ML-DFT (r2SCAN) predicts that Li₁₈TcTa₁₇O₃₆ in Amm2 has a ΔH_f of -2.53 eV atom⁻¹.

ML-r2SCAN+rVV10 predicts that amorphous Al₂O₃-La₂O₃-SiO₂-TiO₂ (28.3 mol% Al₂O₃, 21.7 mol% TiO₂ and 16.7 mol% La₂O₃, balance SiO₂) (remark: a learned potential made the glass) has an E_form of -3.33 eV atom⁻¹.

ML-r2SCAN+rVV10 with HSE06 band edges gives In(101) on a ZnTiO₃(101̄4) (ilmenite structure) substrate an electron Schottky barrier of 0.98 eV.

ML-r2SCAN+U predicts that Gd₂W₃Se₁₂ in Pbcn has a bulk modulus K of 18.0 GPa.

ML-DFT (r2SCAN) predicts that YThS₃I in P3̄m1 has a ΔH_f of -2.14 eV atom⁻¹.

ML-r2SCAN+rVV10 with HSE06 band edges predicts that Au(111) on Li3PO4(010) (lithiophosphate structure) has an electron Schottky barrier of 5.16 eV.

ML-r2SCAN, quasi-harmonic to first order gives Zr₂Ni₂Ga in P3̄m1 an average linear CTE at 300 K (r2SCAN) of 10.2 ×10⁻⁶ K⁻¹.

ML-r2SCAN+rVV10 predicts that amorphous Se₆₅La₂₂Ti₁₃ (remark: a learned potential made the glass) has a mass per unit volume of 5.37 g/cm^3.

ML-HSE06+D3 predicts that HfZrCd₂O₆ in P6̄ has a ΔH_f of -2.58 eV atom⁻¹.

ML-DFT (r2SCAN) gives Ni3Ir on amorphous HfSiO4 with 2 O/nm² between them (remark: a learned potential made the glass) an unrelaxed interfacial separation energy per unit area of 1.27 J/m2.

ML-r2SCAN+U+rVV10 gives the (100) surface of Cd2VO5 in P21/c a specific surface energy of 0.72 J/m2.

ML-DFT (r2SCAN) predicts that amorphous Ni₆₁Si₂₉Cu₁₀ (remark: a learned potential made the glass) has an E_form of -0.33 eV atom⁻¹.